Surrogate-model predictions

surrogate r2SCAN+rVV10 predicts that P63/mmc NiAs(10-10) on Fm-3m Au(111) has a W_sep of 1.65 J m⁻².